Output of a DFT surrogate.

ML-r²SCAN+rVV10 run on Fe (110)/B-terminated CuAl2-structured Ta2B (001) interface (remark: this method failed a lab check) finished: W_sep = 5.0 J/m²
ML-r²SCAN+rVV10 run on K (110)/tugarinovite-structured WO2 (100) interface (remark: this method failed a lab check) finished: W_sep = 1.2 J/m²
ML-r²SCAN+rVV10 run on Au(001) on Al-ended Ti2AlN(0001) (211 MAX structure) (remark: this method failed a lab check) finished: W_sep = 3.3 J/m²
ML-r²SCAN+rVV10 run on Bi (0001)/scheelite-structured LiYF4 (112) interface (remark: this method failed a lab check) finished: W_sep = 0.2 J/m²
ML-r²SCAN+rVV10 run on La(111) on Zr-ended CaZrO3(010) (orthorhombic perovskite structure) (remark: this method failed a lab check) finished: W_sep = 1.8 J/m²
ML-r²SCAN+rVV10 run on Ir (111)/Mo-terminated A15-structured Mo3Si (001) interface (remark: this method failed a lab check) finished: W_sep = 4.7 J/m²
ML-r²SCAN+rVV10 run on K(110) on La2SiO5(−101) (X1 oxyorthosilicate structure) (remark: this method failed a lab check) finished: W_sep = 0.4 J/m²
ML-r²SCAN+rVV10 run on Os(0001) on SrMoO4(001) (scheelite structure) (remark: this method failed a lab check) finished: W_sep = 1.0 J/m²
ML-r²SCAN+rVV10 run on Cu (001)/TiO2 (101) (rutile type) interface (remark: this method failed a lab check) finished: W_sep = 1.2 J/m²
ML-r²SCAN+rVV10 run on In (101)/rock salt-structured VC (110) interface (remark: this method failed a lab check) finished: W_sep = 2.5 J/m²
ML-r²SCAN+rVV10 run on CuZn (110)/zinc blende-structured BP (110) interface (remark: this method failed a lab check) finished: W_sep = 2.0 J/m²
ML-r²SCAN+rVV10 run on Pb(111) on CaF2(111) (fluorite structure) (remark: this method failed a lab check) finished: W_sep = 0.3 J/m²